CaNa2GeO4 (space group I-4, No. 82) by ML-r²SCAN => optical dielectric constant 2.7
Sr4IrO6 (space group R-3c) by ML-r²SCAN => optical dielectric constant 5.1
ZnMg23Sb4As4N8 (space group Pmm2, No. 25) by ML-r²SCAN => electronic dielectric permittivity ε_el (r2SCAN meta-GGA) 9
Ti2Hg3O7 (space group Cmc2_1, No. 36) by ML-HSE06 => optical dielectric constant 6.3